| crystal | symmetry | method | valence-band hole effective mass [m_0] |
|---|---|---|---|
| hexagonal ordered Ga0.75Al0.25Se | P6_3mc, No. 186 | ML-DFT-r2SCAN | 0.47 |
| monoclinic B2Na3O6Pr | P2_1/c, No. 14 | ML-DFT-r2SCAN | 4.0 |